Q: What does ML-r2SCAN with HSE06 band edges give for vanadium on the antimony site in SbAsTe3 in R3m (remark: further charges may be stable)?
A: The transition level above valence band (0/-1) is 0.14 eV.

Q: What does ML-r2SCAN with HSE06 band edges give for the yttrium self-interstitial (Y_i) in YAl3O6 in Ia-3 (remark: further charges may be stable)?
A: The transition level above valence band (0/-1) is 5.89 eV.

Task: estimate the ML-r2SCAN with HSE06 band edges result for a potassium-site vacancy (VK) in KAu3GeS4 in Pbca (remark: further charges may be stable).
Answer: transition level above valence band (0/-1) 0.19 eV

Q: What does ML-r2SCAN with HSE06 band edges give for nitrogen on the fluorine site (NF) in NH4(HF)4F in I41/a (remark: further charges may be stable)?
A: The transition level above valence band (0/-1) is 5.56 eV.

Task: estimate the ML-r2SCAN with HSE06 band edges result for B on Ge's site in Ge5Si11 in P1 (remark: further charges may be stable).
Answer: transition level above valence band (0/-1) 0.02 eV

Task: estimate the ML-HSE result for Po vacancy in NaGdPo2 in R-3m (remark: further charges may be stable).
Answer: transition level above valence band (0/-1) 1.62 eV

Q: What does ML-r2SCAN with HSE06 band edges give for calcium on the dysprosium site (CaDy) in DyBi2O4Br in P4/mmm (remark: further charges may be stable; 4f levels left out)?
A: The transition level above valence band (0/-1) is 0.21 eV.

Task: estimate the ML-HSE result for nickel on the tantalum site (NiTa) in KNiTaO4 in I-4 (remark: further charges may be stable).
Answer: transition level above valence band (0/-1) 1.24 eV

Task: estimate the ML-r2SCAN+rVV10 with HSE06 band edges result for a cadmium-site vacancy (VCd) in Cd3Ga2Te6 in C2 (remark: further charges may be stable).
Answer: transition level above valence band (0/-1) 0.30 eV

Q: What does ML-HSE give for nitrogen on the oxygen site (NO) in Bi2(SeO3)3 in P21/c (remark: further charges may be stable)?
A: The transition level above valence band (0/-1) is 1.52 eV.

Task: estimate the ML-r2SCAN with HSE06 band edges result for nitrogen on the oxygen site (NO) in Ca3Ta4ZnO14 in R-3m (remark: further charges may be stable).
Answer: transition level above valence band (0/-1) 1.38 eV

Task: estimate the ML-r2SCAN with HSE06 band edges result for an antimony-site vacancy (VSb) in Be2Si2Sb3P in C2 (remark: further charges may be stable).
Answer: transition level above valence band (0/-1) 0.68 eV

Task: estimate the ML-HSE result for O on F's site in BaAuSF in Cmme (remark: further charges may be stable).
Answer: transition level above valence band (0/-1) 0.01 eV

Task: estimate the ML-r2SCAN with HSE06 band edges result for aluminum on the carbon site (AlC) in LiB13C2 in Imma (remark: further charges may be stable).
Answer: transition level above valence band (0/-1) 2.17 eV

Q: What does ML-r2SCAN+rVV10 with HSE06 band edges give for the hydrogen interstitial (H_i) in PtS2 in R-3m (remark: further charges may be stable)?
A: The transition level above valence band (0/-1) is 1.58 eV.

Task: estimate the ML-r2SCAN+rVV10 with HSE06 band edges result for sulfur on the silver site (SAg) in AgNiSbS3 in P212121 (remark: further charges may be stable).
Answer: transition level above valence band (0/-1) 0.87 eV